* Ba8In6O17 (barium indium oxide) in C2/m, neutral O vacancy, O-rich: ML-r2SCAN formation energy E_f 2.95 eV
* amorphous antimony-selenium-sulfur (43 at.% Sb, 46 at.% Se and 11 at.% S): ML-r2SCAN+D3 (remark: a learned potential made the glass) estimated gap without tail states 1.47 eV
* Cd2Cl(OH)3 in bilayer form: ML-r2SCAN+rVV10 (remark: this method failed a lab check) ideal work of separation 0.451 J m⁻²
* β-(AlxGa1−x)2O3 (x = 0.625)/β-(InxGa1−x)2O3 (x = 0.125) on β-AlIn0.25Ga0.75O3(−201): an ML model of a dielectric-dependent hybrid + spin-orbit coupling (remark: this method failed a lab check) conduction band offset ΔEc (positive if lower in β-Al1.25Ga0.75O3) -1.10 eV